Estimated by a model fitted to DFT

Calculations on W at a site normally held by Zr and one Be atom in an interstitial position side by side in monoclinic ZrO2 with ML-HSE06 (remark: shallow levels aren't counted) yield an energy of the +3/+2 transition above the valence band top of 3.03 eV. Calculations on a complex of a single Li atom replacing Al and the Fe-on-Al substitution at nearest-neighbour separation in alpha-Al2O3 (R-3c) with ML-predicted HSE06 (remark: shallow levels aren't counted) yield a transition level above valence band (-1/-2) of 2.14 eV. With ML-estimated HSE06, we obtain for the As-on-Zn substitution in the first coordination shell of a single Si atom replacing Zn in cubic ZnSe (remark: shallow levels aren't counted) a thermodynamic charge transition level (+1/-1) from the valence band of 2.33 eV. With ML-estimated HSE06, we obtain for a nearest-neighbor pair of Li in place of one Hf atom and a La atom occupying a Hf site in HfZrO4 (Pc) (an ordered alloy) (remark: shallow levels aren't counted) a position of the +1/0 level above the VBM of 0.57 eV.